ML-r2SCAN+rVV10 gives InGeSe3 in P-31m (at 300 K) an isotopically pure lattice thermal conductivity of 3.5 W/m-K.

ML-r2SCAN+rVV10 gives ordered K₀.₈Rb₀.₂Br in Immm a mh* of 2.78 m0.

ML-DFT-r2SCAN gives Mn₅Si (manganese silicide) in Cmmm a formation energy of -0.12 eV/atom.

ML-DFT-r2SCAN gives the (100) surface plane of Ag₂GeSeO₂ in Cmc2₁ (from the bulk band edges) a VBM depth below vacuum of 5.61 eV.

ML-r2SCAN with HSE06 band edges predicts that a niobium dopant on a thorium site (NbTh) in SrThP₂ (strontium thorium phosphide) in I4₁/amd (remark: further charges may be stable) has a (0/-) acceptor level above the valence band of 0.88 eV.

ML-r2SCAN+rVV10 with HSE06 band edges gives I-42m Cu2ZnSiTe4(103) on P63/mmc MoSe2(0001) a VBO (Cu₂ZnSiTe₄ relative to MoSe₂) of 0.64 eV.

ML-DFT-r2SCAN predicts that Mg₂TeO₅ in Cmcm has a predicted VBM–CBM gap of 3.05 eV.

ML-r2SCAN+rVV10 predicts that amorphous Al₂O₃/GeO₂-doped WO₃ (13 mol% Al₂O₃ and 6.8 mol% GeO₂) (remark: a learned potential made the glass) has a mass density (ρ) of 4.94 g/cm^3.

ML-DFT-r2SCAN gives the crystalline Ti₃Os/amorphous Al₂O₃ interface, interfacial oxygen 2 nm⁻² (remark: a learned potential made the glass; this method failed a lab check) an effective work function of 3.89 eV.

ML-DFT-r2SCAN gives a dilute solid solution of silicon in nickel (Ni) in I4̄3m a solution enthalpy referenced to the pure solute element of -1.59 eV.

ML-r2SCAN and r2SCAN+rVV10 predicts that K4RbCaCl7 in P21 has an optical dielectric constant of 2.33.

ML-DFT-r2SCAN predicts that Pt₂HfGe (platinum hafnium germanide) in Pmm2 has a predicted VBM–CBM gap of 0.00 eV.

ML-DFT-r2SCAN predicts that niobium gallium carbide (Nb₂GaC) in P6₃/mmc has a room-temperature resistivity of 22.5 uOhm cm.

ML-DFT-r2SCAN predicts that the a-SiO₂/a-HfO₂ heterostructure with a ternary oxide interlayer of 75 cation% Gd and 25 cation% Po (remark: a learned potential made the glass; this method failed a lab check; the HfO2 is largely crystalline) has a ΔVth of -0.723 V.

ML-r2SCAN+rVV10 predicts that amorphous Li₂O/Y₂O₃-doped SiO₂ (16 mol% Li₂O and 7.4 mol% Y₂O₃) (remark: a learned potential made the glass) has a mass density (ρ) of 2.73 g/cm^3.

ML-DFT-r2SCAN gives ScMgCo4 in F-43m a shear modulus G of 38.6 GPa.